Values estimated by a neural network (not simulated directly)

With ML-HSE06, we obtain for Ag2IrF5(001) surface (Cmcm) (from the bulk band edges) an ionisation energy of 7.32 eV.

With ML-HSE06, we obtain for Ga2Bi5As2SeS3 (Pmc21) an estimated band gap E_g of 0.00 eV.

With ML-r2SCAN, we obtain for Ta3V20Cr16Mo (P-3m1) a Drude plasma frequency of 3.91 eV.

Calculations on RuTa3Se8 (Imm2) with ML-r2SCAN+rVV10 yield a formation energy of -0.79 eV/atom.

With ML-r2SCAN, we obtain for Ho2Os2Al (Immm) a Drude plasma frequency of 3.74 eV.

Calculations on Hf3Pd3Ga8(112) surface (Immm) with ML-r2SCAN yield a work function of 4.40 eV.

Calculations on Li2ZnSiSe4 (I-42m) with ML-r2SCAN+rVV10 yield a formation energy of -0.95 eV/atom.

With ML-r2SCAN+rVV10, we obtain for orthorhombic NiGe(001) deposited on tetragonal AlInP2(100) [zincblende (110)] (remark: this method failed a lab check) an interface separation energy of 1.51 J/m^2.

With ML-r2SCAN with HSE06 band edges, we obtain for Zr on N's site in AlN (Fm-3m) (remark: further charges may be stable) a transition level ε(0/−1) measured from the VBM of 3.52 eV.

Calculations on GaRhSe3 (P21/m) (at 300 K) with ML-r2SCAN yield a lattice thermal conductivity without isotope scattering of 9.1 W/(m K).

With ML-HSE06 with spin–orbit coupling, we obtain for the interface of In0.5Al0.1875Ga0.3125As with Cd0.5Hg0.5Te on a (001) CdTe substrate (remark: this method failed a lab check) a valence band step from the second layer to the first layer of 0.12 eV.

Calculations on CaZrSeS2 (Pnma) with ML-r2SCANh yield a formation energy of -2.00 eV/atom.

Calculations on Cs6ScS4 (P63mc) with ML-r2SCAN+rVV10 yield an estimated band gap E_g of 0.00 eV.

With ML-r2SCAN+U and HSE06, we obtain for Cr2GeO4 (Pnma) a clamped-ion dielectric permittivity ε(∞) of 4.21.

Calculations on La2MgZrO6 (R-3) with ML-r2SCAN (remark: without LO-TO splitting) yield a highest phonon wavenumber at q = 0 (without LO–TO splitting) of 703 cm-1.

Calculations on Sr2Y2Al2Ag3Au3 (P3m1) with ML-r2SCAN yield a bulk modulus B_0 of 62 GPa.